Within ML-r²SCAN+rVV10, Ag16Ga15TaTe24Se8 (P1) is found to have a formation energy from the elements of -0.32 eV atom⁻¹.

Within ML-DD-RSH-CAM, a vacancy on the tellurium sublattice (VTe) in monoclinic Ag2CdSnTeSe3 (Cm, #8) (remark: further charges may be stable) is found to have a (0/1-) level relative to the valence band maximum of 0.81 eV.

Within ML-r²SCAN+rVV10, tetragonal Te3Ir2W4S9 (I4/mmm, #139) is found to have a plasma frequency of 1.61 eV.

triclinic TiCr2BO6 (P1, #1) (temp. 300 K) was studied in ML-r²SCAN+U, where its isotopically pure κ_ph equals 17.4 W m-1 K-1.

monoclinic CsRuRh2As3 (C2, #5) was studied in ML-r²SCAN, where its bulk elastic modulus equals 40.8 GPa.

Na0.5Ag0.5NbO3/Ba0.5Pb0.5Sn0.25Ti0.75O3 on LaScO3(001) was studied in an ML model of a dielectric-dependent hybrid + SOC (remark: this method failed a lab check), where its valence band step from Ba0.5Pb0.5Sn0.25Ti0.75O3 to Na0.5Ag0.5NbO3 equals 0.07 eV.

Ibam SiS2(010) on P21/c Ca3WO6(001) was studied in ML-r²SCAN+rVV10 with HSE06 band edges, where its valence band step from Ca3WO6 to SiS2 equals -0.55 eV.

Within an ML model of a dielectric-dependent hybrid + SOC, the junction between PbTi0.5Zr0.5O3 and KTaO3, (001) orientation, at the in-plane lattice constant of BiScO3 (remark: this method failed a lab check) is found to have a valence band step from KTaO3 to PbZr0.5Ti0.5O3 of 0.91 eV.

tetragonal NaYF4 (I41/a, #88) was studied in ML-r²SCAN0, where its static relative permittivity equals 8.5.

CaCo2F12 (Fddd) was studied in ML-r²SCAN+U+rVV10, where its formation energy from the elements equals -1.99 eV atom⁻¹.

Within ML-r²SCAN, dilute-limit Ge incorporation in gamma-Ni is found to have an impurity solution energy relative to its pure element of -0.78 eV.

Within ML-TASK, orthorhombic NaBiTi2O6 (Pmn21, #31) is found to have an estimated VBM–CBM gap of 3.13 eV.

Pd(100)/Sb2Te3(0001) was studied in ML-r²SCAN+rVV10 (remark: this method failed a lab check), where its W_sep equals 2.19 J/m^2.

Within ML-HSE06, cubic LiTeOF5 (F-43m, #216) is found to have an estimated VBM–CBM gap of 5.38 eV.

orthorhombic CaCr16Rh3 (Pmmm, #47) was studied in ML-r²SCAN, where its formation energy from the elements equals 0.06 eV atom⁻¹.

SiPAlMgOx glass (Si:P:Al:Mg = 64:15:15:6) was studied in ML-r²SCAN+rVV10 (remark: a learned potential made the glass), where its E equals 68 GPa.

A vacancy on the tellurium sublattice (VTe) in tetragonal CuAlTe2 (P-42m, #111) was studied in ML-r²SCAN+rVV10 with HSE06 band edges (remark: further charges may be stable), where its (0/1-) level relative to the valence band maximum equals 0.94 eV.

A neutral Ba vacancy in Ba4AsNTe (Cmcm) (Ba-rich) was studied in ML-r²SCAN+rVV10, where its energy of formation equals 2.90 eV.

SrLaAsSe (R3m) was studied in ML-r²SCAN+rVV10, where its bulk elastic modulus equals 55 GPa.

Substitutional zinc on the germanium site (ZnGe) in monoclinic Ba5Ge2N6 (C2/c, #15) was studied in an ML model of the study of a defect (r²SCAN, against HSE06's band edges) (remark: further charges may be stable), where its defect formation energy at mid-gap under the most favorable growth conditions equals 1.83 eV.

P42/mnm TaO2(100) on P-43m Cu3TaSe4(110) was studied in ML-r²SCAN+rVV10 (remark: this method failed a lab check), where its W_sep equals 0.69 J/m^2.

triclinic C9H9Cl3O5 (P-1, #2) was studied in ML-r²SCAN+rVV10, where its formation energy from the elements equals -0.47 eV atom⁻¹.

The (10-11) surface of ScCo2Pt (R-3m) was studied in ML-r²SCAN, where its E_surf equals 1.95 J/m^2.

Within ML-r²SCAN, TiCu4Si (F-43m) is found to have a formation energy from the elements of -0.08 eV atom⁻¹.